Surrogate-model predictions for possibly hypothetical materials (not first-principles results)

- ordered BaS0.5Te0.5 (P4/nmm), tellurium self-interstitial (Te_{i}): ML-r²SCAN+rVV10 with HSE06 band edges (remark: further charges may be stable) transition level above valence band (+1/0) 0.50 eV
- Ba2GaNbO6 (Fm-3m), terbium at the barium position (TbBa): ML-DD-RSH-CAM (remark: further charges may be stable; 4f levels left out) transition level above valence band (+1/0) 4.71 eV
- TaSbO5 (Cc), oxygen self-interstitial (O_{i}): ML-r²SCAN with HSE06 band edges (remark: further charges may be stable) transition level above valence band (+1/0) 1.70 eV
- FeS2 (P-6m2), fluorine at the sulfur position (FS): ML-DD-RSH-CAM (remark: further charges may be stable) transition level above valence band (+1/0) 0.54 eV
- AlGeO3 (C2/m), oxygen self-interstitial (O_{i}): ML-r²SCAN with HSE06 band edges (remark: further charges may be stable) transition level above valence band (+1/0) 0.99 eV
- Rb2Se2 (P-62m), ruthenium at the selenium position (RuSe): ML-r²SCAN+rVV10 with HSE06 band edges (remark: further charges may be stable) transition level above valence band (+1/0) 0.92 eV
- CrSi2 (P6_222), copper interstitial (Cu_{i}): ML-r²SCAN with HSE06 band edges (remark: further charges may be stable) transition level above valence band (+1/0) 1.18 eV
- SnPO3F (P2_1/c), antimony at the tin position (SbSn): ML-DFT-HSE06 (remark: further charges may be stable) transition level above valence band (+1/0) 3.02 eV
- SrWO4 (I4_1/a), strontium self-interstitial (Sr_{i}): ML-r²SCAN with HSE06 band edges (remark: further charges may be stable) transition level above valence band (+1/0) 4.83 eV
- Ca2LaNbO6 (R3), tungsten at the niobium position (WNb): ML-r²SCAN with HSE06 band edges (remark: further charges may be stable) transition level above valence band (+1/0) 4.01 eV
- Rb4H9PbAu (P4/mbm), hydrogen self-interstitial (H_{i}): ML-r²SCAN with HSE06 band edges (remark: further charges may be stable) transition level above valence band (+1/0) 1.66 eV
- Zr7SiO16 (P1), tungsten at the zirconium position (WZr): ML-DD-RSH-CAM (remark: further charges may be stable) transition level above valence band (+1/0) 4.37 eV
- CaYAgSe2S (Cmcm), indium at the calcium position (InCa): ML-DD-RSH-CAM (remark: further charges may be stable) transition level above valence band (+1/0) 1.04 eV
- InGa3N4 (P-43m), N vacancy: ML-DFT-HSE06 (remark: further charges may be stable) transition level above valence band (+1/0) 2.13 eV
- Ba2MgC6O6Cl6 (P2_1/m), missing chlorine atom (VCl): ML-r²SCAN with HSE06 band edges (remark: further charges may be stable) transition level above valence band (+1/0) 2.73 eV
- BaGeTeO6 (P-6c2), silicon at the germanium position (SiGe): ML-DD-RSH-CAM (remark: further charges may be stable) transition level above valence band (+1/0) 2.06 eV
- MgCdSe2 (P3m1), In on Cd's site: ML-DFT-HSE06 (remark: further charges may be stable) transition level above valence band (+1/0) 2.32 eV
- Sr3SiO5 (I4/mcm), vanadium at the silicon position: ML-r²SCAN with HSE06 band edges (remark: further charges may be stable) transition level above valence band (+1/0) 2.92 eV
- CaB2C2 (Cmce), interstitial C: ML-DFT-HSE06 (remark: further charges may be stable) transition level above valence band (+1/0) 0.28 eV
- tetragonal LaNbO4, chlorine at the oxygen position (ClO): ML-r²SCAN with HSE06 band edges (remark: further charges may be stable) transition level above valence band (+1/0) 4.05 eV
- HgCd2S3 (Cc), neodymium at the mercury position (NdHg): ML-r²SCAN+rVV10 with HSE06 band edges (remark: further charges may be stable; 4f levels left out) transition level above valence band (+1/0) 1.50 eV
- ordered CdSe0.25S0.75 (R3m), vanadium at the cadmium position: ML-DFT-HSE06 (remark: further charges may be stable) transition level above valence band (+1/0) 1.42 eV
- Ca2SiO4 (P2_1/c), fluorine at the oxygen position (FO): ML-DD-RSH-CAM (remark: further charges may be stable) transition level above valence band (+1/0) 7.26 eV
- CuMnTaO6 (P4_2nm), antisite manganese on the copper sublattice (MnCu): ML-DFT-HSE06 (remark: further charges may be stable) transition level above valence band (+1/0) 0.98 eV